Compound; Theory; Remark; Density [g/cm³]
amorphous Ti51Ba40Hf9 oxide; ML-r2SCAN+rVV10; a learned potential made the glass; 5.0
LaTaOx glass (La:Ta = 55:45); ML-r2SCAN+rVV10; a learned potential made the glass; 7.2
tungsten silicon oxide glass (Si/(W+Si) = 0.14); ML-r2SCAN+rVV10; a learned potential made the glass; 5.0
BSiAlOx glass (B:Si:Al = 55:29:16); ML-r2SCAN+rVV10; a learned potential made the glass; 2.1
AlSiKOx glass (Al:Si:K = 52:35:13); ML-r2SCAN+rVV10; a learned potential made the glass; 2.5
aluminum yttrium bismuth oxide glass (Al₀.₄₅Y₀.₂₇Bi₀.₂₈O₁.₅); ML-r2SCAN+rVV10; a learned potential made the glass; 5.7
amorphous Sb83W17 oxynitride with 67% N; ML-r2SCAN+rVV10; a learned potential made the glass; 6.2
amorphous As48Sb19Te22Se11; ML-r2SCAN+rVV10; a learned potential made the glass; 5.4
amorphous In65Sn19Zr16 oxide; ML-r2SCAN+rVV10; a learned potential made the glass; 6.6
bismuth oxide glass; ML-r2SCAN+rVV10; a learned potential made the glass; 8.3
glassy Ni–W–P (59 at.% Ni, 21 at.% W and 20 at.% P); ML-r2SCAN meta-GGA; a learned potential made the glass; 11.1
Si-B-O-N glass (cation ratio Si:B = 93:7, N/(N+O) = 0.38); ML-r2SCAN+rVV10; a learned potential made the glass; 2.5
Al-Si-O-N glass (cation ratio Al:Si = 84:16, N/(N+O) = 0.5); ML-r2SCAN+rVV10; a learned potential made the glass; 3.1
glassy Zr–Al (71 at.% Zr and 29 at.% Al); ML-r2SCAN meta-GGA; a learned potential made the glass; 5.7
amorphous Fe55Al45 oxide; ML-r2SCAN+rVV10; a learned potential made the glass; 4.2
Si-Zr-O-N glass (cation ratio Si:Zr = 90:10, N/(N+O) = 0.35); ML-r2SCAN+rVV10; a learned potential made the glass; 2.9
In–Ag–As–S glass (27 at.% In, 14 at.% Ag, 46 at.% As and 13 at.% S); ML-r2SCAN+rVV10; a learned potential made the glass; 6.0
BiZrGeOx glass (Bi:Zr:Ge = 50:46:4); ML-r2SCAN+rVV10; a learned potential made the glass; 7.0
AlYZrBOx glass (Al:Y:Zr:B = 38:38:15:9); ML-r2SCAN+rVV10; a learned potential made the glass; 4.4
Pb-Sc-Al-O-N glass (cation ratio Pb:Sc:Al = 52:30:18, N/(N+O) = 0.26); ML-r2SCAN+rVV10; a learned potential made the glass; 6.3
Ge–Sb–Te–S glass (8 at.% Ge, 31 at.% Sb, 37 at.% Te and 24 at.% S); ML-r2SCAN+rVV10; a learned potential made the glass; 5.1
InTaGaOx glass (In:Ta:Ga = 49:28:23); ML-r2SCAN+rVV10; a learned potential made the glass; 7.0
W–Mg–Se–S glass (35 at.% W, 14 at.% Mg, 18 at.% Se and 33 at.% S); ML-r2SCAN+rVV10; a learned potential made the glass; 7.8
amorphous In62Mg27Sn11 oxide; ML-r2SCAN+rVV10; a learned potential made the glass; 6.1